* P6/mmm LaCu2(0001) on P63/mmc GaS(0001): ML-r2SCAN+rVV10 with HSE06 band edges (remark: this method failed a lab check) Schottky barrier Φn 0.95 eV
* hafnium nitride (100) on Bi₁₂GeO₂₀(110): ML-r2SCAN+rVV10 with HSE06 band edges (remark: this method failed a lab check) Schottky barrier Φn 0.47 eV
* gold(111) on thorium diselenide (100): ML-r2SCAN+rVV10 with HSE06 band edges (remark: this method failed a lab check) Schottky barrier Φn 0.05 eV
* iron platinum (101) on zinc orthostannate (010) [spinel (110)]: ML-r2SCAN+rVV10 with HSE06 band edges (remark: this method failed a lab check) Schottky barrier Φn 0.42 eV
* Fm-3m Pt(111) on P63/mmc BaAgSb(0001): ML-r2SCAN+rVV10 with HSE06 band edges (remark: this method failed a lab check) Schottky barrier Φn 0.80 eV
* Fm-3m Rh(100) on I41/amd BaCu2O2(100): ML-r2SCAN+rVV10 with HSE06 band edges (remark: this method failed a lab check) Schottky barrier Φn 1.18 eV
* I4/mmm In(001) on Pnma ScAlO3(110), fit 2: ML-r2SCAN+rVV10 with HSE06 band edges (remark: this method failed a lab check) Schottky barrier Φn 2.43 eV
* Fm-3m Co(100) on P-3m1 BaMg2As2(0001): ML-r2SCAN+rVV10 with HSE06 band edges (remark: this method failed a lab check) Schottky barrier Φn 0.27 eV
* V₂GaC(0001) on RbAgO(101): ML-r2SCAN+rVV10 with HSE06 band edges (remark: this method failed a lab check) Schottky barrier Φn 0.79 eV
* Fm-3m Au(111) on Cmcm TlI(001): ML-r2SCAN+rVV10 with HSE06 band edges (remark: this method failed a lab check) Schottky barrier Φn 1.04 eV
* copper(100) on sodium bromide (100), fit 2: ML-r2SCAN+rVV10 with HSE06 band edges (remark: this method failed a lab check) Schottky barrier Φn 1.86 eV
* Zr₂InN(0001) on KYS₂(101̄4): ML-r2SCAN+rVV10 with HSE06 band edges (remark: this method failed a lab check) Schottky barrier Φn 0.24 eV
* I4/mmm ZrAl3(001) on I-42d CaGeN2(101): ML-r2SCAN+rVV10 with HSE06 band edges (remark: this method failed a lab check) Schottky barrier Φn 1.64 eV
* Mo₃B₂(201) on rubidium calcium fluoride (100): ML-r2SCAN+rVV10 with HSE06 band edges (remark: this method failed a lab check) Schottky barrier Φn 3.12 eV
* Fm-3m Pt(100) on Fm-3m CaO(100): ML-r2SCAN+rVV10 with HSE06 band edges (remark: this method failed a lab check) Schottky barrier Φn 2.88 eV
* lithium(110) on Y₃TaO₇(100), fit 2: ML-r2SCAN+rVV10 with HSE06 band edges (remark: this method failed a lab check) Schottky barrier Φn 0.50 eV
* LaPt₂(100) on indium arsenide (100): ML-r2SCAN+rVV10 with HSE06 band edges (remark: this method failed a lab check) Schottky barrier Φn -0.34 eV
* Fm-3m Au(100) on P42/mbc PdSe(001): ML-r2SCAN+rVV10 with HSE06 band edges (remark: this method failed a lab check) Schottky barrier Φn 0.19 eV
* Pm-3m PrHg(110) on Fd-3m CoAl2O4(111): ML-r2SCAN+rVV10 with HSE06 band edges (remark: this method failed a lab check; 4f levels left out) Schottky barrier Φn 2.33 eV
* tantalum trisulfide (102̄) on CdZnTe₂(100) [zincblende (110)]: ML-r2SCAN+rVV10 with HSE06 band edges (remark: this method failed a lab check) Schottky barrier Φn 1.14 eV
* calcium(110) on silicon disulfide (110): ML-r2SCAN+rVV10 with HSE06 band edges (remark: this method failed a lab check) Schottky barrier Φn 0.81 eV
* Im-3m W(110) on R-3m CuInO2(01-12): ML-r2SCAN+rVV10 with HSE06 band edges (remark: this method failed a lab check) Schottky barrier Φn 0.26 eV
* Pm-3m VTc(111) on P63mc BeO(10-10): ML-r2SCAN+rVV10 with HSE06 band edges (remark: this method failed a lab check) Schottky barrier Φn 4.79 eV
* FeAl₆(001) on Ag₂BaSnS₄(010): ML-r2SCAN+rVV10 with HSE06 band edges (remark: this method failed a lab check) Schottky barrier Φn 0.96 eV